ML estimates for known or invented materials (not simulated directly).

When HgBrF5 (C2/c) is calculated with ML-HSE06, the electronic permittivity is 2.7.

We ran ML-HSE06, on the structure from r2SCAN+rVV10 on Ge1 Li2 Se4 Zr1 (P2/m) and found that its electronic permittivity in HSE06 is 10.

We ran ML-r2SCAN and r2SCAN+rVV10 on Al24 In7 P32 Y1 (P-43m) and found that its electronic permittivity is 7.8.

When Ag1 Cu1 S1 (Pnma) is calculated with ML-HSE06, the electronic permittivity is 8.

When Ga1 O6 Sc3 (R-3) is calculated with ML-r2SCANh, the electronic permittivity is 3.9.

We ran ML-r²SCAN on In2 O4 (C2/m) and found that its electronic permittivity by r2SCAN is 4.2.

We ran ML-PBEsol+U, on the structure from r2SCAN+U on Ni2 O14 P4 Si1 (C2/c) and found that its electronic permittivity is 2.9.

We ran ML-r²SCAN on Nb2 S7 Sr2 (C2/m) and found that its electronic permittivity is 5.2.